- Ba11In2RuO3 in P2: ML-r2SCAN meta-GGA size of the spin polarisation at Fermi level 8.4 %
- AsCu4In8Pd6 in #164: ML-r2SCAN meta-GGA hydrostatic bulk modulus 103 GPa